{"compound": "triclinic SrZrP2O8", "space_group": "P-1", "system": "O_i", "method": "ML-r2SCAN with HSE06 band edges", "remark": "further charges may be stable", "transition level above valence band (+1/0) [eV]": 1.67}